Estimates for ideal, clean interfaces

crystal  functional  remark  work of separation [J/m²]
NdCd(111)/TbMg(100) junction  ML-estimated r2SCAN+rVV10  -  1.94
Fe3Al(110)/CoPt(101) junction  ML-estimated r2SCAN+rVV10  -  4.5
Pm-3m LiTl(100) on R-3c AlF3(01-12)  ML-estimated r2SCAN+rVV10  this method failed a lab check: work of separation  0.86
Im-3m Cs(100) on I4/m Ti4O5(100)  ML-estimated r2SCAN+rVV10  -  0.75
C2/m TaSb2(20-1) on P63/mmc Ti(10-10)  ML-estimated r2SCAN+rVV10  -  3.27
In4Se3(100)/tetragonal BaTiO3(100) junction  ML-estimated r2SCAN+rVV10  -  0.85
Fd-3m YPt2(110) on I4/mmm WSi2(101)  ML-estimated r2SCAN+rVV10  -  3.44
Be(0001)/AlSb(111)A junction  ML-estimated r2SCAN+rVV10  this method failed a lab check: work of separation  1.09